Surrogate-model predictions

A nearest-neighbor pair of a chlorine interstitial and titanium at an indium site in bixbyite In2O3 was studied in ML-estimated HSE06, where its binding energy (positive if they attract) (Ti_In(+1) + Cl_i(+1) → Ti_In–Cl_i(+2)) equals -0.06 eV.

Within ML-HSE06, In on Al's site next to Re on Al's site in wurtzite AlN (remark: shallow levels aren't counted) is found to have a transition level below conduction band (+3/+2) of 5.05 eV.

Within ML-predicted HSE06, a nearest-neighbor pair of a Ni atom at an interstitial site and Te substituting for Ge in diamond-cubic Ge (Fd-3m) is found to have a Fermi-level-dependent binding energy at mid-gap of -0.08 eV.

The Br_C substitutional defect paired with Al substituting for Si at nearest-neighbour distance in 4H-SiC was studied in ML-predicted HSE06, where its complex binding energy with E_F at mid-gap equals 1.97 eV.

Migration of interstitial molybdenum in Ga2O3 (C2/m) (β-phase, charge 0) was studied in ML-predicted r2SCAN, where its migration barrier equals 0.69 eV.

A N_i interstitial beside sodium substituting for hafnium in ferroelectric orthorhombic HfO2 was studied in estimated HSE06, where its binding energy evaluated at the conduction band's bottom equals -0.19 eV.

Within ML-estimated HSE06, a C_Al substitution next to a K_i interstitial in alpha-Al2O3 is found to have a complex binding energy for total charge +2 of 0.54 eV.

Within ML-HSE06, Fe on Zn's site next to Y on Zn's site in wurtzite ZnO (P63mc) (remark: shallow levels aren't counted) is found to have a transition level above valence band (+2/+1) of 1.29 eV.